rhombohedral Sr-Ni-Zn compound SrNi₃Zn₆ in R3m was studied in ML-r²SCAN, where its plasma energy ħω_p equals 4.13 eV.

tetragonal ordered Hf₀.₅Zr₁.₅Pt in P4mm was studied in ML-r²SCAN, where its plasma energy ħω_p equals 4.30 eV.

Within ML-r²SCAN, cubic Y₂TiZnIn₅Ag in F-43m is found to have a plasma energy ħω_p of 3.01 eV.

Within ML-r²SCAN, monoclinic Ba-In-Ga compound Ba₂In₆Ga in C2/m is found to have a plasma energy ħω_p of 4.00 eV.

Within ML-r²SCAN, tetragonal Sc-Ca-Pd compound ScCaPd₁₄ in P4/mmm is found to have a plasma energy ħω_p of 4.07 eV.

tetragonal Ca₂P₃ (calcium phosphide) in P4/mbm was studied in ML-r²SCAN, where its plasma energy ħω_p equals 3.07 eV.

orthorhombic Sr-Ca-Sn compound SrCa₂Sn in Cmcm was studied in ML-r²SCAN, where its plasma energy ħω_p equals 1.16 eV.

tetragonal UAsS in P4/nmm was studied in ML-r²SCAN, where its plasma energy ħω_p equals 4.00 eV.

Within ML-r²SCAN, monoclinic RhPd₂Sb₄ (rhodium palladium antimonide) in C2/m is found to have a plasma energy ħω_p of 4.51 eV.

Within ML-r²SCAN, monoclinic Sr-Ru-Pb-Pd compound Sr₈RuPb₂Pd in P2/m is found to have a plasma energy ħω_p of 1.61 eV.

Within ML-r²SCAN, Cr2S3 in R-3 is found to have a plasma energy ħω_p of 0.58 eV.

Within ML-r2SCAN+rVV10, orthorhombic TiSn₃Sb₅ (titanium tin antimonide) in Pma2 is found to have a plasma energy ħω_p of 3.02 eV.